Estimated by a model fitted to DFT

1. bulk hexagonal BN, C_N-Y_B pair: ML-predicted HSE06 (remark: shallow levels aren't counted) transition level below conduction band (+2/+1) 5.26 eV
2. InGaZnO4 (P2/m), Li_Zn-Re_Ga complex, an ordered alloy: ML-predicted HSE06 (remark: shallow levels aren't counted) +2/+1 level below the conduction band minimum 0.84 eV
3. β-Si3N4 (P63/m), As atom occupying a N site paired with a Mn interstitial: surrogate HSE06 (remark: shallow levels aren't counted) +3/+2 level below the conduction band minimum 5.21 eV
4. wurtzite AlN, first-neighbour pair formed by a single Fe atom replacing Al and the Mn_Al substitutional defect: ML-predicted HSE06 (remark: shallow levels aren't counted) 0/-1 transition level relative to the CBM (downward) 3.36 eV
5. 4H-SiC, Cl at a Si site beside an As_C substitution: ML-HSE06 (remark: shallow levels aren't counted) energy of the +2/+1 transition below the conduction band bottom 1.54 eV
6. zinc-blende GaAs, Cu_Ga-Zr_Ga pair: ML-estimated HSE06 (remark: shallow levels aren't counted) energy of the 0/-1 transition below the conduction band bottom 1.12 eV
7. monoclinic HfO2, Cu_i-O_i complex: ML-estimated HSE06 (remark: shallow levels aren't counted) transition level below conduction band (0/-1) 2.73 eV
8. A-La2O3, C_La-Cd_La complex: surrogate HSE06 (remark: shallow levels aren't counted) CBM-referenced depth of ε(+2/+1) 4.59 eV